Estimates for ideal, clean interfaces

crystal, theory, remark, result
W (110) coating on MoC (10−11) (tungsten carbide structure), ML-predicted r2SCAN+rVV10, "this method has passed no lab check, and failed one on pairs that react", reversible work per unit area to separate the interface into two free surfaces 4.77 J m-2
Pm-3m YB6(111) on P42/mnm TaO2(101), ML-predicted r2SCAN+rVV10, -, work per unit area to separate the interface into two free surfaces 2.27 J m-2
Pnma FeB(210) on Pm-3m ThRh3(100), ML-predicted r2SCAN+rVV10, -, work per unit area to separate the interface into two free surfaces 4.74 J m-2
P42/nmc Nb4O5(201) on Fm-3m NbC(100), ML-predicted r2SCAN+rVV10, -, work per unit area to separate the interface into two free surfaces 1.62 J m-2